| Formula | Symmetry | System | Functional | Remark | Result |
|---|---|---|---|---|---|
| In₀.₄₃₇₅Al₀.₅₆₂₅As₀.₈₇₅P₀.₁₂₅/In₀.₈₇₅Ga₀.₁₂₅As₀.₆₂₅P₀.₃₇₅ heterojunction on a (001) InP substrate | - | - | ML-HSE06 + SOC | this method failed a lab check | CBM of In₀.₈₇₅Ga₀.₁₂₅As₀.₆₂₅P₀.₃₇₅ relative to In₀.₄₃₇₅Al₀.₅₆₂₅As₀.₈₇₅P₀.₁₂₅ -0.64 eV |
| HfPH | P-6m2 | - | ML-r2SCAN | - | shear modulus of elasticity 121 GPa |
| AlGa₃Ca₃ | Imm2 | - | ML-r2SCAN | - | plasma frequency 3.47 eV |
| K2Na2P2S6 | C2/m | neutral Na vacancy, Na-rich | ML-r2SCAN+rVV10 | - | formation enthalpy 3.87 eV |
| MnBaF₆ | C2/m | - | ML-r2SCAN+rVV10 | - | effective hole mass 5.3 m0 |
| AlN(0001)/Y₂Au interface | - | - | ML-r2SCAN with HSE06 band edges | this method failed a lab check | n-type SBH 2.54 eV |
| Ca₂BeSi₆ | C2/m | - | ML-r2SCAN | - | plasma frequency 2.57 eV |
| Bi(0001) on a ZnGa₂O₄(001) substrate | - | - | ML-r2SCAN+rVV10 | this method failed a lab check | work of separation 0.49 J m⁻² |
| VGe2 on BAs(001) | - | - | ML-r2SCAN with HSE06 band edges | this method failed a lab check | n-type SBH 1.25 eV |
| HgMgTe₂ | I4̄2d | Hg-site La (La_Hg), at the chemical potential limit most favorable to the defect | ML-r2SCAN+rVV10 with HSE06 band edges | further charges may be stable | formation energy (EF = Eg/2) 1.38 eV |
| amorphous Pr2Sn2O7 on 4H-SiC | - | - | ML-r2SCAN with hybrid band edges | a learned potential made the glass; this method failed a lab check; 4f levels left out | CBM of Pr₂Sn₂O₇ relative to 4H-SiC -1.04 eV |
| P2/c YTaO4(010) on P63/mmc MoTe2(0001) | - | - | ML-r2SCAN+rVV10 with HSE06 band edges | - | VBM of YTaO₄ relative to MoTe₂ -3.46 eV |
| P63/mmc NiSb(0001) on P63/mmc WSe2(0001) | - | - | ML-r2SCAN+rVV10 | this method failed a lab check | work of separation 1.01 J m⁻² |
| amorphous Al52Si44P4 oxide | - | - | ML-r2SCAN+rVV10 | a learned potential made the glass | formation energy per atom (E_form) -3.03 eV atom⁻¹ |
| In₄TiSc₃S₄O₈ | Cmc2₁ | temperature: 300 K | ML-r2SCAN | - | phonon thermal conductivity of the isotopically pure crystal 3.6 W m-1 K-1 |
| C₉H₁₁BrN₂O₃ (1 1̄ 0) surface | P1̄ | from the bulk band edges | ML-HSE06 | - | E_vac − E_VBM 6.20 eV |